Estimates from a network trained on simulations for real and hypothetical materials.

| Crystal | Space group | Functional | Result |
|---|---|---|---|
| Fr2YAmTe4Se4 | I4mm | ML-r2SCAN+rVV10 | imaginary dielectric function ε_2 (interband only) at 1 eV 4.75 |
| Ti4O5(001) (I4/m) deposited on Fe(100) (Im-3m) | - | ML-r2SCAN+rVV10 | contact potential difference Φ(Ti4O5) − Φ(Fe) -1.71 eV |
| K2TlYCl6 | P21/c, #14 | ML-r2SCAN+rVV10 shifted to the HSE06 gap | n(589 nm) 1.76 |
| KBaTiNbO6 | R3m, #160 | ML-r2SCAN shifted to the HSE06 gap | Abbe value 20.7 |